Estimates, from a fitted model

Columns: ML-estimated melting point [K]; ML-estimated atomic volume [Å³ per atom]; ML-estimated total thermal conductivity [W/(m K)]; ML-estimated modulus of elasticity [gigapascals]
Ag2BeF4 [R-3] is 747, 13.23, 0.90, 27.0
AgSb is 691, 23.0, 21.8, 43.5
K$_{3}$YCl$_{6}$ is 980, 30.9, 1.37, 21.5
PrSn2 is 1425, 27.4, 12.8, 81
PtH (platinum hydride) is 1032, 8.83, 45.2, 138
Nb$_{1.07}$S$_{1.5}$Se$_{0.5}$ is 1510, 19.91, 6.8, 76
SmNdPd$_{7}$ is 1811, 17.44, 40.5, 147
Ce$_{26}$Ru$_{8}$Ge$_{9}$ is 1181, 26.4, 0.99, 59
Zn4SiTe6 is 1198, 28.4, 2.33, 54
Ca1.7Y2.3Bi3 is 1836, 30.1, 5.3, 72
Bi$_{4}$O$_{15}$Te$_{2}$V$_{2}$ is 1101, 14.52, 1.09, 78
Hf$_{5}$Bi$_{3}$ is 1873, 23.2, 3.74, 106
Mg2Ag is 865, 19.90, 101, 62
Eu$_{2}$Te$_{3}$ is 1526, 32.5, 1.39, 48.4
LaBiO$_{3}$ [Pnma, orthorhombic] is 1665, 16.43, 1.33, 98
Cd$_{3}$Sc$_{2}$PBr$_{9}$ is 838, 29.3, 0.83, 28.2